| Formula | Functional | Remark | E [GPa] |
|---|---|---|---|
| amorphous Cr30Se25Te45 | ML-r2SCAN+rVV10 | a learned potential made the glass | 30 |
| amorphous La76Ti12Ta12 oxide | ML-r2SCAN+rVV10 | a learned potential made the glass | 85 |
| glassy Sn-Ge-Zn-O (cation ratio Sn:Ge:Zn = 83:9:8) | ML-r2SCAN+rVV10 | a learned potential made the glass | 121 |
| amorphous Ca29.9B14.3Al1.8O54 | ML-r2SCAN+rVV10 | a learned potential made the glass | 69 |